Estimates from a network trained on simulations for possibly hypothetical materials

* Sr<sub>3</sub>OSi<sub>8</sub> in Imm2: ML-r2SCAN estimated band gap 0.00 eV